Neural-network predictions for materials that may not exist.

ML-r²SCAN run on Hf4InSnGe2Pd4 (P1, no. 1), (01-1)-oriented surface finished: work function = 4.19 eV
ML-HSE run on beryllium phosphate (R3, no. 146) finished: high-frequency dielectric constant ε∞ = 2.49
ML-r2SCAN+rVV10 run on cubic CdSe(100) deposited on monoclinic MnPS3(001) (remark: this method failed a lab check) finished: work of separation W_sep = 0.23 J/m2
ML-r2SCAN+rVV10 run on Cs2ZrTeS2 (Cmcm, no. 63) finished: hole eff. mass = 0.74 m₀
ML-r²SCAN run on YRh4Al (F-43m, no. 216) finished: unscreened plasma frequency = 4.07 eV
ML-r2SCAN with HSE06 band edges run on MoB/AlN(000-1) interface (remark: this method failed a lab check) finished: Schottky barrier height for electrons = 2.37 eV
ML-HSE06+SOC run on Al0.1875Ga0.8125Sb/In0.1875Al0.8125As0.5Sb0.5 on InSb(001) (remark: this method failed a lab check) finished: CBM of In0.1875Al0.8125As0.5Sb0.5 relative to Al0.1875Ga0.8125Sb = 0.22 eV
ML-r²SCAN run on MgGaPt2 (Fm-3m, no. 225), (100)-oriented surface finished: work function = 4.35 eV
ML-r2SCAN+rVV10 with HSE06 band edges run on CuZn(110) deposited on BiOCl(001) finished: Schottky barrier height for electrons = 0.16 eV
ML-r2SCAN, quasi-harmonic to first order run on BaSrY4Cd2O10 (P2_1, no. 4) finished: mean linear thermal expansion coefficient at 300 K from r2SCAN = 10.0 ppm/°C
an ML model of the study of adsorption in HSE06 (starting from r2SCAN's structures) run on Mg2ZrSn (P4/nmm), (001) surface finished: H adsorption energy (HSE06) = 0.04 eV
ML-r²SCAN run on amorphous Fe0.53Si0.14B0.33 (remark: a learned potential made the glass) finished: mass density (ρ) = 6.46 g/cm^3
ML-r2SCAN+rVV10 with HSE06 band edges run on bcc Ta(111)/cubic CaO(100) (remark: this method failed a lab check) finished: Schottky barrier height for electrons = 0.90 eV
ML-HSE run on C8H18Cl3O5Pr (P-1) (remark: 4f levels left out) finished: estimated electronic band gap = 6.64 eV
ML-r2SCAN+rVV10 run on SiC(110) (F-43m) deposited on cubic Ar(111), coincidence cell 2 (remark: this method failed a lab check) finished: work of separation W_sep = 0.12 J/m2
ML-r2SCAN+rVV10 with HSE06 band edges run on VS2/1L PtTe2 junction (remark: this method failed a lab check) finished: Schottky barrier height for electrons = 0.91 eV
ML-r2SCAN+U run on Mn2Zn2Co2Si4O15 (P1, no. 1) (remark: without LO-TO splitting) finished: highest Γ-point phonon frequency = 1041 1/cm
ML-r2SCAN, without spin-orbit coupling, over all directions run on Be2AlO2N (P-3m1, no. 164) finished: electron effective mass m* = 0.51 m₀
ML-r²SCAN run on ZrIr3 (Pm-3m), (111) surface finished: work function = 4.71 eV
ML-r²SCAN run on PrMoO4Cl (P2_1/c, no. 14) finished: electron effective mass m* = 2.9 m₀
ML-r²SCAN run on scheelite hafnium germanate finished: total (electronic + ionic) dielectric constant = 16.1
ML-DD-RSH-CAM run on BaCa2P2 (P-3m1, no. 164), interstitial Ca (Ca_i) (remark: further charges may be stable) finished: (0/1+) donor level above the valence band = 2.51 eV
an ML model of a dielectric-dependent hybrid+SOC run on β-(In0.125Ga0.875)2O3/β-(Al0.375Ga0.625)2O3 heterojunction (substrate: β-In0.5Ga1.5O3(010)) (remark: this method failed a lab check) finished: CBM of β-Al0.75Ga1.25O3 relative to β-In0.25Ga1.75O3 = 0.84 eV
ML-r²SCAN run on amorphous SiO2/HfO2 with an oxide layer of 75% Sr and 25% Te (remark: a learned potential made the glass; this method failed a lab check; the HfO2 is largely crystalline) finished: change in threshold voltage = -1.024 V
ML-r2SCAN+rVV10 run on La2GeTe4 (I-42d) finished: heat of formation = -1.31 eV atom⁻¹
ML-HSE06+SOC run on SiGe (Ge fraction 0.3125)/Si0.875Ge0.09375Sn0.03125 heterojunction (substrate: GaAs(001)) (remark: this method failed a lab check) finished: CBM of Si0.875Ge0.09375Sn0.03125 relative to Si0.6875Ge0.3125 = -0.11 eV
ML-r2SCAN+rVV10 with HSE06 band edges run on P63mc MgTe(11-20) on Fm-3m NaF(100) finished: VBM of MgTe relative to NaF = 4.66 eV
ML-r2SCANh run on CsLiAlH6 (P-1) finished: estimated electronic band gap = 3.73 eV
ML-r²SCAN run on ScMg14In (P4/mmm, no. 123) finished: heat of formation = -0.02 eV atom⁻¹
ML-r²SCAN run on Tl3Ag electrode on a-HfO2 (remark: a learned potential made the glass; this method failed a lab check) finished: effective work function = 3.84 eV
ML-r²SCAN run on BaMgSe2 (I-42d, no. 122), (110)-oriented surface finished: surface energy γ = 0.46 J/m2
ML-r²SCAN run on WRh9Ga2 (P4/mmm, no. 123) finished: ρ(300 K) = 25.3 μΩ-cm